Calculated results with some random noise added

Task: estimate the approximate DFT-HSE06 result for the H-W pair (H(i)–W(Hf)) in baddeleyite-type hafnia.
Answer: transition level above valence band (+3/+2) 3.12 eV